## C10H3Br2Cl2IN2 (space group P1)
ML-r2SCAN+rVV10 results
B0: 12.0 GPa

## SnPb2YTe4 (space group P4/mmm)
ML-r2SCAN+rVV10 results
B0: 47.2 GPa